the interface of Ba0.5Pb0.5Hf0.5Ti0.5O3 with SrHf0.5Zr0.5O3, (001) orientation, at the in-plane lattice constant of BiScO3 was studied in an ML model of a dielectric-dependent hybrid + SOC (remark: this method failed a lab check), where its valence-band offset (first layer minus the second layer) equals 1.04 eV.
the interface of β-In0.5Al1.5O3 with β-Al1.25In0.5Ga0.25O3, (001) orientation, at the in-plane lattice constant of β-Al1.25In0.5Ga0.25O3 was studied in an ML model of a dielectric-dependent hybrid + SOC (remark: this method failed a lab check), where its valence-band offset (first layer minus the second layer) equals -0.14 eV.
the interface of sodium antimonate with Sr0.5Ba0.5HfO3, (001) orientation, at the in-plane lattice constant of LaYO3 was studied in an ML model of a dielectric-dependent hybrid + SOC (remark: this method failed a lab check), where its valence-band offset (first layer minus the second layer) equals 0.13 eV.
Within an ML model of a dielectric-dependent hybrid + SOC, the interface of β-Ga0.75Al1.25O3 with β-In0.25Al0.75GaO3, (001) orientation, at the in-plane lattice constant of β-Al0.25In0.25Ga1.5O3 (remark: this method failed a lab check) is found to have a valence-band offset (first layer minus the second layer) of -0.14 eV.
the interface of β-Al0.75In0.5Ga0.75O3 with β-In0.25Al0.75GaO3, (−201) orientation, at the in-plane lattice constant of β-Al0.5In0.25Ga1.25O3 was studied in an ML model of a dielectric-dependent hybrid + SOC (remark: this method failed a lab check), where its valence-band offset (first layer minus the second layer) equals 0.24 eV.
the interface of β-Al0.5In0.25Ga1.25O3 with β-Ga1.25Al0.75O3, (−201) orientation, at the in-plane lattice constant of β-AlGaO3 was studied in an ML model of a dielectric-dependent hybrid + SOC (remark: this method failed a lab check), where its valence-band offset (first layer minus the second layer) equals 0.35 eV.
Within an ML model of a dielectric-dependent hybrid + SOC, the interface of sodium antimonate with Ag0.5Na0.5TaO3, (001) orientation, at the in-plane lattice constant of LSAT (remark: this method failed a lab check) is found to have a valence-band offset (first layer minus the second layer) of -1.51 eV.
Within an ML model of a dielectric-dependent hybrid + SOC, the interface of lanthanum scandate with BaTi0.75Hf0.25O3, (001) orientation, at the in-plane lattice constant of Ba0.5Sr0.5TiO3 (remark: this method failed a lab check) is found to have a valence-band offset (first layer minus the second layer) of 0.02 eV.
Within an ML model of a dielectric-dependent hybrid + SOC, La0.5Bi0.5ScO3/Ba0.5Sr0.5Zr0.75Sn0.25O3 on SrZr0.5Ti0.5O3(001) (remark: this method failed a lab check) is found to have a valence-band offset (first layer minus the second layer) of 1.35 eV.
Within an ML model of a dielectric-dependent hybrid + SOC, the interface of strontium zirconate with lead hafnate, (001) orientation, at the in-plane lattice constant of PbSnO3 (remark: this method failed a lab check) is found to have a valence-band offset (first layer minus the second layer) of -1.31 eV.
Within an ML model of a dielectric-dependent hybrid + SOC, the interface of lead titanate with Bi0.5La0.5ScO3, (001) orientation, at the in-plane lattice constant of PrScO3 (remark: this method failed a lab check) is found to have a valence-band offset (first layer minus the second layer) of 0.34 eV.
Within an ML model of a dielectric-dependent hybrid + SOC, the interface of lead titanate with Sr0.5Ba0.5TiO3, (001) orientation, at the in-plane lattice constant of NdGaO3 (remark: this method failed a lab check) is found to have a valence-band offset (first layer minus the second layer) of 0.97 eV.
Within an ML model of a dielectric-dependent hybrid + SOC, the interface of lead titanate with LaSc0.25Al0.75O3, (001) orientation, at the in-plane lattice constant of SrTiO3 (remark: this method failed a lab check) is found to have a valence-band offset (first layer minus the second layer) of 1.21 eV.
Within an ML model of a dielectric-dependent hybrid + SOC, β-Al0.25Ga1.75O3/β-In0.5Ga1.5O3 on β-AlIn0.25Ga0.75O3(−201) (remark: this method failed a lab check) is found to have a valence-band offset (first layer minus the second layer) of -0.36 eV.
the interface of β-Al1.25In0.5Ga0.25O3 with β-Ga1.75In0.25O3, (010) orientation, at the in-plane lattice constant of β-Al0.5Ga1.5O3 was studied in an ML model of a dielectric-dependent hybrid + SOC (remark: this method failed a lab check), where its valence-band offset (first layer minus the second layer) equals -0.09 eV.
Within an ML model of a dielectric-dependent hybrid + SOC, the interface of β-AlGa0.75In0.25O3 with β-Al0.75In0.5Ga0.75O3, (001) orientation, at the in-plane lattice constant of β-Al1.25In0.25Ga0.5O3 (remark: this method failed a lab check) is found to have a valence-band offset (first layer minus the second layer) of -0.29 eV.
Within an ML model of a dielectric-dependent hybrid + SOC, the interface of lead metastannate with LaGa0.5Al0.5O3, (001) orientation, at the in-plane lattice constant of KTaO3 (remark: this method failed a lab check) is found to have a valence-band offset (first layer minus the second layer) of 0.45 eV.
Within an ML model of a dielectric-dependent hybrid + SOC, SrSnO3/La0.5Y0.5ScO3 on GdScO3(001) (remark: this method failed a lab check) is found to have a valence-band offset (first layer minus the second layer) of -0.81 eV.
Within an ML model of a dielectric-dependent hybrid + SOC, NaTa0.75Sb0.25O3/NaSbO3 on LaScO3(001) (remark: this method failed a lab check) is found to have a valence-band offset (first layer minus the second layer) of 0.21 eV.
Within an ML model of a dielectric-dependent hybrid + SOC, the interface of BiSc0.5Al0.5O3 with sodium antimonate, (001) orientation, at the in-plane lattice constant of AgNbO3 (remark: this method failed a lab check) is found to have a valence-band offset (first layer minus the second layer) of 1.44 eV.
Within an ML model of a dielectric-dependent hybrid + SOC, Ba0.5Pb0.5Hf0.5Ti0.5O3/KNb0.75Sb0.25O3 on CaZrO3(001) (remark: this method failed a lab check) is found to have a valence-band offset (first layer minus the second layer) of 0.78 eV.
Within an ML model of a dielectric-dependent hybrid + SOC, the interface of Sr0.5Ba0.5Ti0.25Ge0.75O3 with potassium tantalate, (001) orientation, at the in-plane lattice constant of K0.5Na0.5TaO3 (remark: this method failed a lab check) is found to have a valence-band offset (first layer minus the second layer) of 0.44 eV.
BiInO3/Ca0.5Pb0.5SnO3 on PbZrO3(001) was studied in an ML model of a dielectric-dependent hybrid + SOC (remark: this method failed a lab check), where its valence-band offset (first layer minus the second layer) equals 0.23 eV.
Within an ML model of a dielectric-dependent hybrid + SOC, the interface of Pb0.5Ca0.5ZrO3 with LaY0.25Sc0.75O3, (001) orientation, at the in-plane lattice constant of LaInO3 (remark: this method failed a lab check) is found to have a valence-band offset (first layer minus the second layer) of 0.91 eV.
Within an ML model of a dielectric-dependent hybrid + SOC, SrHf0.5Ti0.5O3/NaSbO3 on SrTiO3(001) (remark: this method failed a lab check) is found to have a valence-band offset (first layer minus the second layer) of 0.65 eV.
the interface of β-In0.5Al1.5O3 with β-Al1.25In0.5Ga0.25O3, (010) orientation, at the in-plane lattice constant of β-AlGaO3 was studied in an ML model of a dielectric-dependent hybrid + SOC (remark: this method failed a lab check), where its valence-band offset (first layer minus the second layer) equals -0.10 eV.
the interface of β-Ga1.75In0.25O3 with β-In0.5Al1.5O3, (001) orientation, at the in-plane lattice constant of β-Al0.75In0.5Ga0.75O3 was studied in an ML model of a dielectric-dependent hybrid + SOC (remark: this method failed a lab check), where its valence-band offset (first layer minus the second layer) equals 0.31 eV.
Within an ML model of a dielectric-dependent hybrid + SOC, the interface of strontium germanate with Y0.5La0.5ScO3, (001) orientation, at the in-plane lattice constant of Ba0.5Pb0.5ZrO3 (remark: this method failed a lab check) is found to have a valence-band offset (first layer minus the second layer) of 0.32 eV.
the interface of barium zirconate with PbTi0.75Zr0.25O3, (001) orientation, at the in-plane lattice constant of Ba0.5Pb0.5Zr0.5Sn0.5O3 was studied in an ML model of a dielectric-dependent hybrid + SOC (remark: this method failed a lab check), where its valence-band offset (first layer minus the second layer) equals -1.14 eV.
Within an ML model of a dielectric-dependent hybrid + SOC, the interface of strontium titanate with LaSc0.5Al0.5O3, (001) orientation, at the in-plane lattice constant of SrZr0.5Sn0.5O3 (remark: this method failed a lab check) is found to have a valence-band offset (first layer minus the second layer) of 0.45 eV.
the interface of β-Ga1.75In0.25O3 with β-Al1.25In0.5Ga0.25O3, (−201) orientation, at the in-plane lattice constant of β-Al1.25In0.5Ga0.25O3 was studied in an ML model of a dielectric-dependent hybrid + SOC (remark: this method failed a lab check), where its valence-band offset (first layer minus the second layer) equals 0.06 eV.
Within an ML model of a dielectric-dependent hybrid + SOC, Ba0.5Pb0.5Ti0.5Ge0.5O3/PbSnO3 on LaAlO3(001) (remark: this method failed a lab check) is found to have a valence-band offset (first layer minus the second layer) of 0.12 eV.